Estimated by a model fitted to DFT

crystal	method	remark	result
Pm-3m NdCd(110) on I4/mcm W2B(101)	estimated r²SCAN+rVV10	-	ideal work of separation (W_sep) 3.3 J/m²
rock-salt LiF(100) grown on cubic LiCl(100)	estimated r²SCAN+rVV10	-	ideal work of separation (W_sep) 0.2 J/m²
hexagonal Co(10-11) grown on rhombohedral NaNO3(0001)	estimated r²SCAN+rVV10	this method failed a lab check: work of separation	ideal work of separation (W_sep) 1.93 J/m²
Fm-3m Pt(110) on P4/mbm Hf3Ge2(100)	estimated r²SCAN+rVV10	-	ideal work of separation (W_sep) 5.95 J/m²
Fm-3m HfB12(111) on I4/mmm MoSi2(110)	estimated r²SCAN+rVV10	-	ideal work of separation (W_sep) 4.17 J/m²
cubic PrB6(111) grown on tetragonal ScVO4(100)	estimated r²SCAN+rVV10	this method failed a lab check: work of separation	ideal work of separation (W_sep) 0.8 J/m²
Fm-3m BaO(100) on Fd-3m CoCr2O4(100)	estimated r²SCAN+rVV10	-	ideal work of separation (W_sep) 1.21 J/m²
Pbam Y4C5(010) on P6/mmm LaGa2(0001)	estimated r²SCAN+rVV10	-	ideal work of separation (W_sep) 2.63 J/m²
cubic Ir(110) grown on rhombohedral PrAlO3(11-20)	estimated r²SCAN+rVV10	this method failed a lab check: work of separation	ideal work of separation (W_sep) 2.27 J/m²
B2 HoRh(110) grown on rhombohedral MgCN2(01-12)	estimated r²SCAN+rVV10	this method failed a lab check: work of separation	ideal work of separation (W_sep) 0.89 J/m²
Pm-3n V3Sb(110) on Aea2 Si2CN4(100)	estimated r²SCAN+rVV10	this method failed a lab check: work of separation	ideal work of separation (W_sep) 3.16 J/m²
trigonal MgCl2(0001) grown on rhombohedral AgScO2(0001)	estimated r²SCAN+rVV10	-	ideal work of separation (W_sep) 0.45 J/m²
hexagonal LaZn5(0001) grown on kagome CoSn(0001)	estimated r²SCAN+rVV10	-	ideal work of separation (W_sep) 3.29 J/m²
Zn(0001) on top of Ta-terminated Ta2AlC(0001)	estimated r²SCAN+rVV10	this method has passed no lab check, and failed one on pairs that react	separation work 3.54 J/m²
cubic Ir(100) grown on PbFCl-type BaHBr(001)	estimated r²SCAN+rVV10	this method failed a lab check: work of separation	ideal work of separation (W_sep) 0.92 J/m²
tetragonal Mo5Si3(101) grown on cubic ZrIr3(111)	estimated r²SCAN+rVV10	-	ideal work of separation (W_sep) 4.98 J/m²